Task: estimate the ML-r2SCAN result for a (0001) slab of Al4Mg2Li6Si3S17 (#194) (from the bulk band edges).
Answer: ionization energy 5.90 eV

Task: estimate the ML-HSE06 result for a (10-2) slab of lanthanum bismuth oxide La3BiO3 (#12) (from the bulk band edges).
Answer: ionization energy 2.95 eV

Task: estimate the ML-HSE06 result for a (110) slab of BeAg2GeSe4 (#82) (from the bulk band edges).
Answer: ionization energy 6.18 eV

Q: What does ML-r2SCAN+rVV10 give for a (101) slab of ReCs2O3Cl3 (#62) (from the bulk band edges)?
A: The ionization energy is 6.69 eV.